Predictions of a model fitted to DFT for possibly hypothetical materials (not simulated directly)

ML-r²SCAN+rVV10 with HSE06 band edges gives substitutional Sn on the As site in SiAs (silicon monoarsenide) (C2/m) (remark: further charges may be stable) an E_CBM - E(1-/0) of 1.23 eV. ML-DD-RSH-CAM predicts that substitutional S on the F site in monoclinic sodium hexafluoroscandate (remark: further charges may be stable) has an E_CBM - E(1-/0) of 5.14 eV. ML-r²SCAN+rVV10 with HSE06 band edges predicts that Cr on Zn's site in Zn2TeSe (Cm) (remark: further charges may be stable) has an E_CBM - E(1-/0) of 0.58 eV. ML-DD-RSH-CAM predicts that Sn on P's site in NiP15 (P-1) (remark: further charges may be stable) has an E_CBM - E(1-/0) of 0.96 eV.